Surrogate-model predictions for materials that may not exist (not first-principles results):

amorphous B29C10N18H43 (at.%, mass density 2.599 g cm⁻³) by ML-r²SCAN+rVV10 (remark: a learned potential made the glass) => Young modulus 392 GPa
amorphous 76HfO2·13BaO·11ZrO2 by ML-r²SCAN+rVV10 (remark: a learned potential made the glass) => Young modulus 121 GPa
amorphous Mg33Zn32W21Sn14 oxide by ML-r²SCAN+rVV10 (remark: a learned potential made the glass) => Young modulus 91 GPa
amorphous Si27P31Se42 by ML-r²SCAN+rVV10 (remark: a learned potential made the glass) => Young modulus 19 GPa
amorphous 70HfO2·11.1Al2O3·18.9ZrO2 by ML-r²SCAN+rVV10 (remark: a learned potential made the glass) => Young modulus 151 GPa
amorphous As11Sb18Te71 by ML-r²SCAN+rVV10 (remark: a learned potential made the glass) => Young modulus 20 GPa
amorphous La80Nb17Hf3 oxide by ML-r²SCAN+rVV10 (remark: a learned potential made the glass) => Young modulus 81 GPa
amorphous 58.7In2O3·25.4TiO2·15.9PbO by ML-r²SCAN+rVV10 (remark: a learned potential made the glass) => Young modulus 94 GPa
amorphous N93H7 (at.%, mass density 3.365 g cm⁻³) by ML-r²SCAN+rVV10 (remark: a learned potential made the glass) => Young modulus 475 GPa
amorphous (In2O3)0.6(SnO2)0.304(ZnO)0.096 by ML-r²SCAN+rVV10 (remark: a learned potential made the glass) => Young modulus 111 GPa
amorphous Ni55Pt45 by ML-r2SCAN (remark: a learned potential made the glass; the modulus is about 15% above a fully relaxed glass's) => Young modulus 123 GPa
amorphous Ni56Si18P26 by ML-r2SCAN (remark: a learned potential made the glass; the modulus is about 15% above a fully relaxed glass's) => Young modulus 134 GPa
amorphous Co38Nb10Ta3H49 by ML-r2SCAN (remark: a learned potential made the glass; the modulus is about 15% above a fully relaxed glass's) => Young modulus 136 GPa
amorphous P16Te21S63 by ML-r²SCAN+rVV10 (remark: a learned potential made the glass) => Young modulus 14 GPa
amorphous 50.3SiO2·22.7B2O3·27TiO2 by ML-r²SCAN+rVV10 (remark: a learned potential made the glass) => Young modulus 49 GPa
amorphous In69Hf31 oxide by ML-r²SCAN+rVV10 (remark: a learned potential made the glass) => Young modulus 117 GPa
amorphous Sc24P40Se36 by ML-r²SCAN+rVV10 (remark: a learned potential made the glass) => Young modulus 44 GPa
amorphous 34.2Nb2O5·38.9TiO2·26.8PbO by ML-r²SCAN+rVV10 (remark: a learned potential made the glass) => Young modulus 67 GPa
amorphous Ge27Sb28Te45 by ML-r²SCAN+rVV10 (remark: a learned potential made the glass) => Young modulus 27 GPa
amorphous 46.9HfO2·40.6ZrO2·4.2P2O5·8.3CaO by ML-r²SCAN+rVV10 (remark: a learned potential made the glass) => Young modulus 126 GPa
amorphous Co41Fe35B16C8 by ML-r2SCAN (remark: a learned potential made the glass; the modulus is about 15% above a fully relaxed glass's) => Young modulus 180 GPa
amorphous 75SiO2·16.9Ta2O5·8.1B2O3 by ML-r²SCAN+rVV10 (remark: a learned potential made the glass) => Young modulus 62 GPa
amorphous 48.1Ta2O5·35.7TiO2·7Nb2O5·9.3ZrO2 by ML-r²SCAN+rVV10 (remark: a learned potential made the glass) => Young modulus 96 GPa
amorphous Ta71Al24Hf5 oxide by ML-r²SCAN+rVV10 (remark: a learned potential made the glass) => Young modulus 97 GPa
amorphous 65.9TiO2·24.2HfO2·9.9Bi2O3 by ML-r²SCAN+rVV10 (remark: a learned potential made the glass) => Young modulus 111 GPa
amorphous Si0.89Y0.11O1.538N0.271 by ML-r²SCAN+rVV10 (remark: a learned potential made the glass) => Young modulus 90 GPa
amorphous 48.9HfO2·44.7SiO2·6.4Al2O3 by ML-r²SCAN+rVV10 (remark: a learned potential made the glass) => Young modulus 101 GPa
amorphous Zr27Nb27Sb6Se40 by ML-r²SCAN+rVV10 (remark: a learned potential made the glass) => Young modulus 82 GPa
amorphous 50.4In2O3·29.5SnO2·15.5WO3·4.7Ga2O3 by ML-r²SCAN+rVV10 (remark: a learned potential made the glass) => Young modulus 104 GPa
amorphous Si45C26H29 (at.%, mass density 2.325 g cm⁻³) by ML-r²SCAN+rVV10 (remark: a learned potential made the glass) => Young modulus 142 GPa
amorphous Nb0.67Ba0.33O1.087N0.612 by ML-r²SCAN+rVV10 (remark: a learned potential made the glass) => Young modulus 70 GPa
amorphous 47HfO2·40ZrO2·13CaO by ML-r²SCAN+rVV10 (remark: a learned potential made the glass) => Young modulus 133 GPa